Surrogate-model predictions

Formula & Symmetry & Case & Method & Remark & Result \\
\hline
α-Al2O3 & - & Ba at a site normally held by Al immediately neighbouring the F interstitial & ML-predicted HSE06 & - & binding energy for Ba_Al(+1) + F_i(0) → Ba_Al–F_i(+1) 1.34 eV \\
rutile GeO2 & - & Al_Ge-Cl_i pair & estimated HSE06 & shallow levels aren't counted & thermodynamic charge transition level (0/-2) from the valence band 3.46 eV \\
wurtzite GaN & - & C on N's site next to Cu on Ga's site & ML-HSE06 & - & binding energy (positive if they attract) (C_N(-1) + Cu_Ga(-2) → C_N–Cu_Ga(-3)) -1.44 eV \\
bixbyite In2O3 & Ia-3 & N on O's site next to Te on O's site & estimated HSE06 & - & pair binding energy at total charge +4 0.53 eV \\
Hf0.5Zr0.5O2 in hafnia's polar orthorhombic form, with Hf and Zr in alternate (001) planes & - & Be_i-Be_i complex & ML-predicted HSE06 & - & complex binding energy with E_F at the host's own trapped hole's level -0.39 eV \\
diamond & - & single N interstitial directly beside Ga occupying one C site & ML-HSE06 & - & charge-conserving binding energy for Ga_C(-1) + N_i(+1) → Ga_C–N_i(0) 2.34 eV \\
silicon & - & Ta_Si-V_Si pair [-1] & surrogate r2SCAN & - & migration energy 2.09 eV \\
hexagonal La2O3 & - & single Si atom replacing La and In substituting for La side by side & surrogate HSE06 & - & binding energy (positive if they attract) (In_La(0) + Si_La(-1) → In_La–Si_La(-1)) 0.52 eV \\
zinc-blende ZnS & - & complex of Al substituting for Zn and a F interstitial & ML-HSE06 & shallow levels aren't counted & transition level above valence band (+1/0) 0.02 eV \\
α-quartz SiO2 & P3221 & Na_i-Na_i complex & ML-estimated HSE06 & shallow levels aren't counted & location of ε(+2/0) above the valence band edge 5.13 eV \\
zinc-blende InP & - & arsenic substituting for phosphorus paired with interstitial cobalt & surrogate HSE06 & - & binding energy (positive if they attract) (Fermi level at the conduction band's bottom) 0.09 eV \\
4H-SiC & - & complex of an extra K atom between lattice sites and a single Mg atom replacing Si at nearest-neighbour separation & ML-HSE06 & - & defect-pair binding energy for Mg_Si(-1) + K_i(+1) → Mg_Si–K_i(0) 1 eV \\